Rough figures, taken from calculations and perturbed at random

approximate HSE06 predicts that the complex formed by S incorporated on the O sublattice and a Ga monovacancy in beta-gallium oxide (remark: S_O–v_Ga(+5) may not be converged; S_O–v_Ga can rearrange into a lower defect; S_O(+4) may not be converged; the host may rearrange around S_O(+4); v_Ga(+2) can rearrange into a lower defect; the host may rearrange around v_Ga(+2); v_Ga can rearrange into a lower defect) has a pair binding energy (positive if bound) for Fermi level at the host's own trapped hole's level of 6.82 eV.
approximate HSE06 predicts that Mg on Hf's site next to interstitial H in HfO2 (Pca21) (remark: the host may rearrange around Mg_Hf–H_i(+2); a lower state of Mg_Hf–H_i(+2) may be missing; the host may rearrange around Mg_Hf(+1)) has a pair binding energy (positive if bound) for (Mg_Hf-H_i)^2+ formed from Mg_Hf^1+ + H_i^1+ of 0.47 eV.
approximate HSE06 predicts that the complex formed by Ca incorporated on the Al sublattice and Ca incorporated on the Al sublattice in w-aluminum nitride has a pair binding energy (positive if bound) for (Ca_Al-Ca_Al)^2- formed from Ca_Al^1- + Ca_Al^1- of -0.47 eV.
approximate HSE06 gives the complex formed by a Si monovacancy and an O interstitial defect in beta-silicon nitride (remark: v_Si–O_i can rearrange into a lower defect; v_Si can rearrange into a lower defect) a pair binding energy (positive if bound) for (V_Si-O_i)^3- formed from V_Si^2- + O_i^1- of 0.83 eV.
approximate HSE06 gives the complex formed by a B-on-N antisite and a N monovacancy in hexagonal boron nitride a pair binding energy (positive if bound) for (B_N-V_N)^1+ formed from B_N^0 + V_N^1+ of 1.1 eV.
approximate HSE06 gives the complex formed by a Ga-on-Sb antisite and a Ga-on-Sb antisite in zincblende gallium antimonide (F-43m) (remark: Ga_Sb(0) may not be converged) a pair binding energy (positive if bound) for neutral pair from neutral constituents of 0.03 eV.
approximate HSE06 predicts that F on O's site next to Na on Sr's site in tetragonal SrTiO3 (I4/mcm) (remark: sensitive to the host's soft mode; the perfect host can distort, which the reference lacks) has a pair binding energy (positive if bound) for E_F = E_v + E_g/2 of -0.11 eV.
approximate HSE06 gives Si on Ga's site next to a vacancy of In in CuAu-I ordered InGaAs2 (P-4m2) (an ordered alloy) (remark: Si_Ga–v_In(-2) can rearrange into a lower defect; Si_Ga–v_In can rearrange into a lower defect; v_In can rearrange into a lower defect) a pair binding energy (positive if bound) for n-type limit, E_F = E_c of 1.13 eV.
approximate HSE06 gives the complex formed by O incorporated on the F sublattice and Y incorporated on the Ca sublattice in cubic CaF2 (calcium fluoride) (Fm-3m) a pair binding energy (positive if bound) for neutral pair from neutral constituents of 5.69 eV.
approximate HSE06 predicts that the complex formed by P incorporated on the C sublattice and S incorporated on the C sublattice in 4H-silicon carbide has a pair binding energy (positive if bound) for (P_C-S_C)^2+ formed from P_C^1+ + S_C^1+ of -0.16 eV.
approximate HSE06 gives the complex formed by La incorporated on the Zr sublattice and Y incorporated on the Zr sublattice in monoclinic ordered Hf0.5Zr0.5O2 (Pc) (atomically ordered alloy) a pair binding energy (positive if bound) for neutral pair from neutral constituents of 0.52 eV.
approximate HSE06 gives the complex formed by Cl incorporated on the O sublattice and Zn incorporated on the Al sublattice in α-alumina a pair binding energy (positive if bound) for (Cl_O-Zn_Al)^1+ formed from Cl_O^1+ + Zn_Al^0 of 0.69 eV.
approximate HSE06 predicts that the complex formed by N incorporated on the As sublattice and O incorporated on the As sublattice in cubic gallium arsenide has a pair binding energy (positive if bound) for neutral pair from neutral constituents of 0.53 eV.
approximate HSE06 predicts that La on Hf's site next to a vacancy of O in HfSiO4 (I41/amd) has a pair binding energy (positive if bound) for (La_Hf-V_O)^1- formed from La_Hf^1- + V_O^0 of 0.7 eV.
approximate HSE06 gives the complex formed by N incorporated on the O sublattice and a Li interstitial defect in B4 zinc oxide a pair binding energy (positive if bound) for (N_O-Li_i)^1+ formed from N_O^0 + Li_i^1+ of 0.31 eV.
approximate HSE06 predicts that the complex formed by F incorporated on the O sublattice and a H interstitial defect in α-beryllium oxide has a pair binding energy (positive if bound) for neutral pair from neutral constituents of 5.01 eV.
approximate HSE06 predicts that the complex formed by Y incorporated on the Zr sublattice and Y incorporated on the Zr sublattice in zircon-type ZrSiO4 has a pair binding energy (positive if bound) for (Y_Zr-Y_Zr)^2- formed from Y_Zr^1- + Y_Zr^1- of -0.63 eV.
approximate HSE06 predicts that the complex formed by Sb incorporated on the Si sublattice and an O interstitial defect in zincblende Si0.5Ge0.5 (F-43m) (atomically ordered alloy) has a pair binding energy (positive if bound) for E_F = E_v + E_g/2 of 0.02 eV.
approximate HSE06 predicts that the complex formed by Sn incorporated on the In sublattice and W incorporated on the In sublattice in monoclinic InGaZnO4 (IGZO) (P2/m) (atomically ordered alloy) (remark: Sn_In–W_In(+4) may not be converged; W_In(+3) may not be converged) has a pair binding energy (positive if bound) for E_F = E_v + E_g/2 of -1.08 eV.
approximate HSE06 predicts that the complex formed by Zn incorporated on the In sublattice and Zn incorporated on the In sublattice in bixbyite indium oxide has a pair binding energy (positive if bound) for E_F = E_v + E_g/2 of 0.39 eV.
approximate HSE06 gives Ge on Y's site next to interstitial O in cubic Y2O3 (Ia-3) (remark: the host may rearrange around Ge_Y–O_i(+3)) a pair binding energy (positive if bound) for Fermi level at the host's own trapped hole's level of 0.33 eV.
approximate HSE06 predicts that the complex formed by Hf incorporated on the Ge sublattice and Y incorporated on the Ge sublattice in alpha-quartz germanium dioxide (remark: the host may rearrange around Hf_Ge–Y_Ge(+1); a lower state of Hf_Ge–Y_Ge(+1) may be missing; Y_Ge can rearrange into a lower defect; the host may rearrange around Y_Ge(+1)) has a pair binding energy (positive if bound) for (Hf_Ge-Y_Ge)^1+ formed from Hf_Ge^0 + Y_Ge^1+ of -0.4 eV.
approximate HSE06 gives the complex formed by F incorporated on the O sublattice and Y incorporated on the Zr sublattice in monoclinic zirconia (P21/c) (remark: the host may rearrange around Y_Zr(+1)) a pair binding energy (positive if bound) for Fermi level at the host's own trapped hole's level of 0.38 eV.
approximate HSE06 predicts that N on Si's site next to interstitial Ni in diamond cubic Si (Fd-3m) (remark: the host may rearrange around N_Si–Ni_i(0)) has a pair binding energy (positive if bound) for neutral pair from neutral constituents of 0.88 eV.